About these data: all values are estimated by a machine-learned model of the named method and are neither calculated nor measured. Some random noise has been added.

Note that the ML-estimated HSE06 defect-pair binding energy for an interstitial Fe atom directly beside Y on the La sublattice in hexagonal La2O3 (remark: all defects neutral) is about 1.63 eV.
Entry for an interstitial Pt atom at the Si(110) face beneath a layer of La (remark: an idealized interface): ML-estimated r2SCAN interfacial dopant segregation energy = -3.1 eV.
The ML-estimated HSE06 prediction for the pair binding strength (energy by which the neutral pair lies below its separate neutral constituents) of the V_B defect and an extra Zr atom between lattice sites in adjacent positions in the BAs (F-43m) lattice is 4.2 eV.
[ML-estimated r2SCAN+rVV10] The work of separation after relaxation for an overlayer of Sn(100) on Li2O(111) (antifluorite structure) with O at an areal density of 6.0 nm^-2 at the buried interface (remark: this method failed a lab check: a work of adhesion's change between two substrates) is about 0.7 J/m2.
ML-estimated HSE06 predicts the neutral-pair binding energy for the nearest-neighbour pair of a substitutional Mg atom and Zr substituting for Si in Si to be about 1.86 eV.
The trapping energy (energy released when the neutral cluster binds one more neutral interstitial) for the defect in silicon made by adding interstitial Co to a single S4V defect, according to ML-estimated HSE06, is 0.50 eV.
Estimated relaxed work of separation (impurity left on the energetically preferred surface) for the Ni(111)/KTaO3(110) (cubic perovskite structure) junction incorporating 1.0e15 atoms/cm² of Cl (remark: this method failed a lab check: a work of adhesion's change between two substrates) (ML-estimated r2SCAN+rVV10): 0.47 J/m².
